Compound; Method; Remark; Work of separation (WoS) [J/m²]
Rh(001)/γ-LiAlO2-type LiAlO2(100) interface; ML-r2SCAN+rVV10; this method failed a lab check; 0.9
Pt3Sn(111)/Si-terminated X1 oxyorthosilicate-type La2SiO5(010) interface; ML-r2SCAN+rVV10; this method failed a lab check; 0.9
K(110) on NaTaO3(001) (orthorhombic perovskite structure); ML-r2SCAN+rVV10; this method failed a lab check; 0.7
Ca(111)/B-type pentoxide-type Ta2O5(110) interface; ML-r2SCAN+rVV10; this method failed a lab check; 2.1
V(110)/orthorhombic perovskite-type NaTaO3(001) interface; ML-r2SCAN+rVV10; this method failed a lab check; 2.6
Os(0001)/rock salt-type TiN(110) interface; ML-r2SCAN+rVV10; this method failed a lab check; 4.0
Tl(0001)/anti-anatase-type Mo2N(101) interface; ML-r2SCAN+rVV10; this method failed a lab check; 1.6
Ga(010) on Ta-ended Ta2B(001) (CuAl2 structure); ML-r2SCAN+rVV10; this method failed a lab check; 3.6